# Output of a DFT surrogate for possibly hypothetical materials

Calculations on Nd3CsSnSe7(10-10) surface (P6_3) (from the bulk band edges) with ML-r2SCAN+rVV10 (remark: 4f levels left out) yield an ionisation energy of 4.98 eV.
Calculations on the (102) surface of C7H16N2O (P21212) (from the bulk band edges) with ML-HSE06 yield an ionisation energy of 6.10 eV.
With ML-r2SCAN+U, we obtain for the (102) surface of FrGdMo2O8 (P2/c) (from the bulk band edges) an ionisation energy of 7.50 eV.
With ML-HSE06, we obtain for TlF3(100) surface (Pnma) (from the bulk band edges) an ionisation energy of 11.29 eV.
Calculations on MgInGaSe4(110) surface (I-4) (from the bulk band edges) with ML-HSE06 yield an ionisation energy of 6.80 eV.
With ML-HSE06, we obtain for SrHfS3(10-11) surface (R-3) (from the bulk band edges) an ionisation energy of 6.45 eV.
Calculations on Na2YF5(023) surface (Cmcm) (from the bulk band edges) with ML-r2SCAN yield an ionisation energy of 8.49 eV.
Calculations on Ca3Pb2O7(010) surface (Cmc2_1) (from the bulk band edges) with ML-HSE06 yield an ionisation energy of 7.02 eV.